{"compound": "Bi3Mn9Sr3TeO30", "space_group": "P-1", "method": "ML-DFT (r2SCAN)", "total infrared absorption intensity [km/mol]": 29062}
{"compound": "TiZr3Sr4O12", "space_group": "P1", "method": "ML-DFT (r2SCAN)", "total infrared absorption intensity [km/mol]": 29301}
{"compound": "YRbTe2", "space_group": "P63/mmc", "method": "ML-DFT (r2SCAN)", "total infrared absorption intensity [km/mol]": 761}
{"compound": "HfInSbO6", "space_group": "P-31c", "method": "ML-DFT (r2SCAN)", "total infrared absorption intensity [km/mol]": 7318}
{"compound": "lithium metagermanate (Li2GeO3)", "space_group": "P21", "method": "ML-DFT (r2SCAN)", "total infrared absorption intensity [km/mol]": 3055}
{"compound": "Tb3NdS6", "space_group": "P21/m", "method": "ML-r2SCAN and PBEsol", "total infrared absorption intensity [km/mol]": 5030}
{"compound": "BaAgTeF", "space_group": "P4/nmm", "method": "ML-DFT (r2SCAN)", "total infrared absorption intensity [km/mol]": 828}
{"compound": "BaBr2O6", "space_group": "C2/c", "method": "ML-r2SCAN+rVV10 and r2SCAN", "total infrared absorption intensity [km/mol]": 3359}
{"compound": "KHoS2", "space_group": "P63/mmc", "method": "ML-r2SCAN+rVV10 and r2SCAN", "total infrared absorption intensity [km/mol]": 1390}
{"compound": "Na4BeAlSi4O12Br", "space_group": "I-4", "method": "ML-DFT (r2SCAN)", "total infrared absorption intensity [km/mol]": 13504}
{"compound": "PbPS", "space_group": "P213", "method": "ML-DFT (r2SCAN)", "total infrared absorption intensity [km/mol]": 1024}
{"compound": "SrSnSe3", "space_group": "Pnma", "method": "ML-DFT (r2SCAN)", "total infrared absorption intensity [km/mol]": 1387}
{"compound": "cesium hexafluoroantimonate (CsSbF6)", "space_group": "R-3", "method": "ML-DFT (r2SCAN)", "total infrared absorption intensity [km/mol]": 1306}
{"compound": "Sc2Nd2BaO7", "space_group": "P42/mnm", "method": "ML-DFT (r2SCAN)", "total infrared absorption intensity [km/mol]": 11857}
{"compound": "Zr2Th3HfGe6N16", "space_group": "Pmma", "method": "ML-DFT (r2SCAN)", "total infrared absorption intensity [km/mol]": 33725}
{"compound": "Hf2Co2SrO8", "space_group": "P-3c1", "method": "ML-DFT (r2SCAN)", "total infrared absorption intensity [km/mol]": 10453}
{"compound": "Rb3TmV2O8", "space_group": "P-3m1", "method": "ML-DFT (r2SCAN)", "total infrared absorption intensity [km/mol]": 10509}
{"compound": "CoAgF3", "space_group": "Pm-3m", "method": "ML-r2SCAN+U and HSE06", "total infrared absorption intensity [km/mol]": 1094}
{"compound": "Rb2O2", "space_group": "Immm", "method": "ML-r2SCAN+rVV10 and r2SCAN", "total infrared absorption intensity [km/mol]": 558}
{"compound": "Pt2Cu2Ca3Sr3O12", "space_group": "P21", "method": "ML-r2SCAN and HSE06", "total infrared absorption intensity [km/mol]": 12834}
{"compound": "RhAsO", "space_group": "P213", "method": "ML-DFT (r2SCAN)", "total infrared absorption intensity [km/mol]": 1392}
{"compound": "Bi2DyO4Br", "space_group": "P4/mmm", "method": "ML-r2SCAN+U and HSE06", "total infrared absorption intensity [km/mol]": 6840}
{"compound": "Cs30Te3As8", "space_group": "Fm-3m", "method": "ML-r2SCAN+rVV10 and r2SCAN", "total infrared absorption intensity [km/mol]": 2861}
{"compound": "PbFe2BaO5", "space_group": "P1", "method": "ML-DFT (r2SCAN)", "total infrared absorption intensity [km/mol]": 6943}
{"compound": "Cr4MoRh9O21", "space_group": "P-1", "method": "ML-r2SCAN+U and HSE06", "total infrared absorption intensity [km/mol]": 19820}
{"compound": "CdSr2B6O12", "space_group": "R-3", "method": "ML-r2SCAN+U and HSE06", "total infrared absorption intensity [km/mol]": 15835}
{"compound": "HgLiAsCl6", "space_group": "C2", "method": "ML-r2SCAN+rVV10 and r2SCAN", "total infrared absorption intensity [km/mol]": 2473}
{"compound": "Lu2SnO5", "space_group": "P21/c", "method": "ML-DFT (r2SCAN)", "total infrared absorption intensity [km/mol]": 6174}
{"compound": "Ti2BeSrO6", "space_group": "R3", "method": "ML-DFT (r2SCAN)", "total infrared absorption intensity [km/mol]": 12966}
{"compound": "LuTlSe2", "space_group": "R-3m", "method": "ML-r2SCAN+rVV10 and r2SCAN", "total infrared absorption intensity [km/mol]": 978}
{"compound": "YLi6Na3Sb2As2", "space_group": "P-1", "method": "ML-r2SCAN and HSE06", "total infrared absorption intensity [km/mol]": 3772}
{"compound": "Bi4Al5LiCs2Sb2", "space_group": "P21/c", "method": "ML-r2SCAN+rVV10 and r2SCAN", "total infrared absorption intensity [km/mol]": 2572}